Machine-learning estimates, not calculations

- monoclinic HfO2(10-1) on top of orthorhombic Ca3VN3(100): estimated r2SCAN+rVV10 work of separation 1.45 J/m²
- P4/mmm NbIr(110) on Fm-3m Ag(110): estimated r2SCAN+rVV10 work of separation 2.81 J/m²
- delafossite PtCoO2(01-12) on top of tetragonal InGaAs2(100) [zincblende (110)]: estimated r2SCAN+rVV10 (remark: this method failed a lab check: work of separation) work of separation 1.48 J/m²
- monoclinic Ni3Sn4(100) on top of orthorhombic PtGe2(010): estimated r2SCAN+rVV10 work of separation 2.37 J/m²